# Properties predicted by machine learning

According to ML-r2SCAN, Al(SO4)F [C2/c] has a static dielectric constant ε0 of 5.5.

At the ML-r2SCAN+rVV10 level, KLiZrTe3 [P21/m] shows a directionally averaged lattice thermal conductivity κl at 300 K for a monoisotopic composition (Peierls–Boltzmann equation, r2SCAN) of 1.2 W/(m·K).

According to ML-r2SCAN+rVV10 with HSE06 band edges, P63/mmc C(0001) on P-3m1 CaMg2Bi2(0001) (remark: this method failed a lab check) has an n-type barrier height of 1.2 eV.

At the ML-DD-RSH-CAM level, interstitial Al (Al_i) in Rb2LiAlP2 [Ibam, orthorhombic] (remark: further charges may be stable) shows a trap level Et − Ev (+/0) of 2.3 eV.